Machine-learning estimates, not calculations

According to surrogate HSE, In on Hf's site next to Mo on Hf's site in monoclinic HfO2 (P21/c) has an association energy (positive if bound) for (In_Hf–Mo_Hf)⁺ from In_Hf⁻ + Mo_Hf²⁺ of 0.58 eV.